ML estimates for possibly hypothetical materials (not calculations).

At the ML-r²SCAN+rVV10 shifted to the HSE06 gap level, trigonal F6KSrTl (No. 149) shows a birefringence Δn at 589 nm of 0.031.
According to ML-r²SCAN shifted to the HSE06 gap, monoclinic Ag2AlIrO16S4 (No. 4) has a birefringence Δn at 589 nm of 0.0241.